According to ML-DFT-r2SCAN, Zr3Zn2Cu4NiPt8Au3 (Cm) has a universal elastic anisotropy index of 0.51.
According to ML-DFT-r2SCAN, AcV2SnAs6Au (Pm-3m) has a phonon free energy F_ph(200 K) of -4.1 meV atom⁻¹.